Q: What does ML-r2SCAN shifted to the HSE06 gap give for SrMg2Al2N4 (Cm)?
A: The onset of direct absorption at 1 per μm is 4.06 eV.